Machine-learning estimates, not calculations

Formula & Functional & Remark & Result \\
\hline
MoB(001) [I4_1/amd]/ZnFe2O4(100) [Fd-3m] & surrogate r²SCAN+rVV10 & this method failed a lab check: work of separation & work of separation per unit area 2.3 J m⁻² \\
Au(001) deposited on Al2O3(100) (β-gallia structure) & surrogate r²SCAN+rVV10 & this method failed a lab check: a work of adhesion's change between two substrates & interface separation energy 0.5 J m⁻² \\